Rough figures, taken from calculations and perturbed at random.

Note on Sb dissolved in Ta at 750 K: segregation energy at the deepest site with approximate r²SCAN is about -0.7 eV.
In the case of the P_Si-Cl_C associate in 4H-SiC, the transition level above valence band (+3/+2) from approximate HSE06 is about 1.0 eV.
At the approximate PBE0 level, the transition level above valence band (+1/0) for the Si_Y-N_O associate in cubic Y2O3 (Ia-3, No. 206) is 2.9 eV.
The value we adopt for the approximate HSE06 migration barrier (within the (0 0 1) plane) of Zr interstitial migration in ZnO (q = +4) (remark: In r2SCAN another form that isn't compact lies up to 0.4 eV below the one that the barrier counts from) is about 1.9 eV.
Modelling P interstitial migration in ordered Hf0.5Zr0.5O2 (Pc, No. 7, ordered ferroelectric, q = +5) (remark: r2SCAN's barrier changed by -0.33 eV from the smaller supercell to the larger, so it may not be converged in the cell's size) with approximate r²SCAN, one finds that the upper bound on the migration barrier (within the (0 1 0) plane) is about 2.3 eV.
According to approximate HSE06, the binding energy (positive if they attract) (between neutral defects) for Si on Sc's site next to a vacancy of O in cubic Sc2O3 (Ia-3) equals 1.15 eV.
The short answer is that the approximate r²SCAN binding energy (positive if they attract) (Mg_Hf(-2) + v_O(+2) → Mg_Hf–v_O(0)) for Mg on Hf's site next to a vacancy of O in HfO2 (Pca21) is about 1.18 eV.
The predicted electron barrier for the orthorhombic YGe(010)/corundum-type Mg4Nb2O9(0001) interface (remark: this method failed a lab check: a barrier's change between two metals on one substrate), using approximate r2SCAN+rVV10 with HSE06 band edges, is about 0.37 eV.
With approximate r²SCAN, the lowest energy found relative to the nearest pair (charge -2, 4.45 Å apart) for the Sn_Hf-C_O associate in monoclinic HfO2 is 0.72 eV.
Density functional theory with approximate r2SCAN+rVV10 with HSE06 band edges puts the electron barrier from the lower sheet into the upper for MoTe2 on GeH at -0.35 eV.
Using approximate r²SCAN, we find that the segregation energy (from the interior of Si) for Mg substituting for Ge or Si at the Si/Si0.75Ge0.25(001) interface (0.83×10¹⁴ atoms/cm²) (remark: the alloy is an ordered stand-in) is -0.25 eV.
Question: For the Lu3Si5/InAlP2(001) contact (remark: this method failed a lab check: a barrier's change between two contacts on one III–V crystal; this method failed a lab check: a barrier's change between two nitrides or other such compounds on Si or Ge), what is the electron barrier in approximate r2SCAN with HSE06 band edges? Answer: about 1.32 eV.
Within approximate r²SCAN, the free energy of segregation to grain boundaries for Os dissolved in Pd at 500 K comes to 0.00 eV.
In the case of As on B's site next to As on B's site in cubic BAs (F-43m), the transition level below conduction band (+3/+2) from approximate HSE06 is about 1.80 eV.
In this work, the segregation energy (from the interior of Al0.25Ga0.75As) for selenium occupying the arsenic site at the boundary between the Al0.25Ga0.75As layer and the underlying GaAs(001) (0.78×10¹⁴ atoms/cm²) at the approximate r²SCAN level is about -0.03 eV.
Next is a substitutional antimony impurity at the amorphous-Co0.50Si0.50-on-Si contact (sample 2, atomic plane 2, Si site 4, first shell of 1 Co and 4 Si), where approximate r2SCAN (VASP, relaxed, cutoff ev: 500, datasets: semicore, spin orbit: False) puts the segregation energy from the bulk at about -0.96 eV.
Applied to the Sn_Si-B_Si associate in low quartz (SiO2), approximate r²SCAN gives the transition level above valence band (0/-1) as about 0.91 eV.
At the approximate HSE06 + SOC level, the electron barrier from the first layer into the second for a Sn0.125Si0.875/Ge heterostructure grown on Ge(110) is about 0.3 eV.
